Neural-network predictions for known or invented materials (not first-principles results).

Compound & Space group & Theory & Formation energy per atom [eV per atom] \\
\hline
MnIn2I4 & I-42m & ML-r2SCAN+U+rVV10 & -0.6 \\
MnIr2 & Cm & ML-r²SCAN & -0.2 \\